Estimated by a model fitted to DFT

ML-predicted HSE predicts that Zn on Al's site next to interstitial Co in α-Al2O3 [R-3c] (remark: shallow levels aren't counted) has a transition level below conduction band (+2/+1) of 6.79 eV.
ML-predicted HSE predicts that an oxygen self-interstitial paired with an iodine dopant on an oxygen site (O(i)–I(O)) in anatase titanium dioxide has a binding energy (positive if they attract) (I_O(+1) + O_i(-2) → I_O–O_i(-1)) of 0.63 eV.
ML-HSE predicts that a hafnium dopant on a tin site paired with an arsenic dopant on an oxygen site (Hf(Sn)–As(O)) in α-tin monoxide has a binding energy (positive if they attract) (between neutral defects) of 0.32 eV.
surrogate HSE predicts that a tellurium dopant on a carbon site paired with a boron dopant on a carbon site (Te(C)–B(C)) in 4H-silicon carbide [P63mc] has a binding energy (positive if they attract) (B_C(0) + Te_C(+2) → B_C–Te_C(+2)) of 0.54 eV.
estimated r²SCAN predicts that Ta(i) migration in silicon [Fd-3m] (diamond-cubic, q = -1) has a migration barrier of 2.01 eV.
ML-estimated r²SCAN gives migration of the O(Au)–Va(Au) pair in gold [Fm-3m] (fcc) a migration barrier of 0.19 eV.
ML-estimated HSE predicts that a tellurium dopant on an oxygen site paired with a carbon dopant on an oxygen site (Te(O)–C(O)) in α-quartz silica [P3221] has a binding energy (positive if they attract) (between neutral defects) of 1.6 eV.
ML-HSE predicts that a rhenium dopant on a molybdenum site paired with a lanthanum dopant on a molybdenum site (Re(Mo)–La(Mo)) in molybdenite (molybdenum disulfide) [P63/mmc] has a binding energy (positive if they attract) (Fermi level at the conduction band's bottom) of 0.11 eV.
ML-predicted HSE predicts that Be on Ga's site next to Re on Ga's site in zinc-blende GaAs [F-43m] (remark: shallow levels aren't counted) has a transition level above valence band (0/-1) of 0.9 eV.
ML-estimated HSE predicts that interstitial cobalt paired with a vacant oxygen site (Co(i)–Va(O)) in o-hafnium oxide [Pca21] (remark: shallow levels aren't counted) has a transition level above valence band (+1/0) of 4.45 eV.
estimated HSE gives a potassium dopant on a gallium site paired with a germanium dopant on an indium site (K(Ga)–Ge(In)) in IGZO [P2/m] (modeled as an ordered alloy) a binding energy (positive if they attract) (between neutral defects) of 2.72 eV.
surrogate HSE gives interstitial lithium paired with an arsenic dopant on an oxygen site (Li(i)–As(O)) in wurtzite zinc oxide [P63mc] a binding energy (positive if they attract) (Fermi level at the valence band's top) of -0.5 eV.